{"compound": "scheelite-type LiYF4(112)/Ru(0001) interface", "method": "ML-r²SCAN+rVV10 with HSE06 band edges", "n-type Schottky barrier [eV]": 4.23}
{"compound": "orthorhombic perovskite-type SrHfO3(001)/Au(111) interface", "method": "ML-r²SCAN+rVV10 with HSE06 band edges", "n-type Schottky barrier [eV]": 2.86}
{"compound": "fluorite-type CeO2(111)/Fe(110) interface", "method": "ML-r²SCAN+rVV10 with HSE06 band edges", "n-type Schottky barrier [eV]": 0.72}
{"compound": "rock salt-type KBr(001)/RuAl(110) interface", "method": "ML-r²SCAN+rVV10 with HSE06 band edges", "n-type Schottky barrier [eV]": 2.13}
{"compound": "Hf-terminated orthorhombic perovskite-type SrHfO3(101)/Co(0001) interface", "method": "ML-r²SCAN+rVV10 with HSE06 band edges", "n-type Schottky barrier [eV]": 2.73}
{"compound": "andalusite-type Al2SiO5(001)/Pd(111) interface", "method": "ML-r²SCAN+rVV10 with HSE06 band edges", "n-type Schottky barrier [eV]": 4.19}
{"compound": "monoclinic tungsten trioxide-type WO3(−101)/Pt3Sn(111) interface", "method": "ML-r²SCAN+rVV10 with HSE06 band edges", "n-type Schottky barrier [eV]": 0.09}
{"compound": "rock salt-type KCl(110)/Al(001) interface", "method": "ML-r²SCAN+rVV10 with HSE06 band edges", "n-type Schottky barrier [eV]": 2.64}
{"compound": "Ta(110) on CeO2(110) (fluorite structure)", "method": "ML-r²SCAN+rVV10 with HSE06 band edges", "n-type Schottky barrier [eV]": 0.51}
{"compound": "SrO-terminated cubic perovskite-type SrTiO3(001)/W(110) interface", "method": "ML-r²SCAN+rVV10 with HSE06 band edges", "n-type Schottky barrier [eV]": 0.05}
{"compound": "Na(110) on ScN(001) (rock salt structure)", "method": "ML-r²SCAN+rVV10 with HSE06 band edges", "n-type Schottky barrier [eV]": -0.45}
{"compound": "Ga(010) on Al2SiO5(001) (andalusite structure)", "method": "ML-r²SCAN+rVV10 with HSE06 band edges", "n-type Schottky barrier [eV]": 3.34}
{"compound": "Au(111) on MgCO3(10−14) (calcite structure)", "method": "ML-r²SCAN+rVV10 with HSE06 band edges", "n-type Schottky barrier [eV]": 3.50}
{"compound": "spinel-type MgAl2O4(001)/CuZn(110) interface", "method": "ML-r²SCAN+rVV10 with HSE06 band edges", "n-type Schottky barrier [eV]": 3.49}
{"compound": "litharge-type PbO(001)/Rh(001) interface", "method": "ML-r²SCAN+rVV10 with HSE06 band edges", "n-type Schottky barrier [eV]": 0.85}
{"compound": "Li-terminated γ-LiAlO2-type LiAlO2(101)/Sr(001) interface", "method": "ML-r²SCAN+rVV10 with HSE06 band edges", "n-type Schottky barrier [eV]": 0.85}
{"compound": "Ni(001) on SnO2(110) (rutile structure)", "method": "ML-r²SCAN+rVV10 with HSE06 band edges", "n-type Schottky barrier [eV]": -0.09}
{"compound": "rhombohedral oxyfluoride-type YOF(0001)/Fe(110) interface", "method": "ML-r²SCAN+rVV10 with HSE06 band edges", "n-type Schottky barrier [eV]": 2.73}
{"compound": "wurtzite-type BeO(11−20)/Pd(001) interface", "method": "ML-r²SCAN+rVV10 with HSE06 band edges", "n-type Schottky barrier [eV]": 5.65}
{"compound": "Ca-terminated orthorhombic perovskite-type CaZrO3(010)/Au(001) interface", "method": "ML-r²SCAN+rVV10 with HSE06 band edges", "n-type Schottky barrier [eV]": 2.83}
{"compound": "trigonal boria-type B2O3(01−11)/Au(001) interface", "method": "ML-r²SCAN+rVV10 with HSE06 band edges", "n-type Schottky barrier [eV]": 3.67}
{"compound": "Zn(0001) on BiOCl(001) (matlockite structure)", "method": "ML-r²SCAN+rVV10 with HSE06 band edges", "n-type Schottky barrier [eV]": -0.02}
{"compound": "TiAl(101) on CaWO4(001) (scheelite structure)", "method": "ML-r²SCAN+rVV10 with HSE06 band edges", "n-type Schottky barrier [eV]": 0.98}
{"compound": "Bi(0001) on CaCO3(10−14) (calcite structure)", "method": "ML-r²SCAN+rVV10 with HSE06 band edges", "n-type Schottky barrier [eV]": 3.75}